Estimated by a model fitted to DFT

ML-predicted HSE06 gives Ta_Hf-Ti_Hf in hafnium dioxide (HfO2) [Pca2_1, #29] a binding energy (positive if bound) for Ta_Hf^4- + Ti_Hf^2- ⇌ (Ta_Hf-Ti_Hf)^6- of -0.87 eV.